Estimates from a network trained on simulations for possibly hypothetical materials (not simulated directly):

ML-r²SCAN+rVV10 with HSE06 band edges gives a Ta(100) (Im-3m)/Si2N2O(110) (Cmc2_1) stack (remark: this method failed a lab check) a Schottky barrier to the conduction band of 3.26 eV.